Machine-learning estimates, not calculations

With estimated r²SCAN+rVV10, we obtain for hexagonal Hf (101̄1) covered by hexagonal CuS (0001) a separation work of 3.45 J/m².
With estimated r²SCAN+rVV10, we obtain for P63/mmc Ti3SiC2(0001) on Pmmn Cu3Sn(100) a separation work of 3.59 J/m².
Calculations on tetragonal LaOF (100) covered by rock-salt InTe (100) with estimated r²SCAN+rVV10 (remark: this method failed a lab check: work of separation) yield a separation work of 0.54 J/m².
With estimated r²SCAN+rVV10, we obtain for rhombohedral CaCN₂ (011̄2) covered by stannite Ag₂ZnSnS₄ (001) a separation work of 0.54 J/m².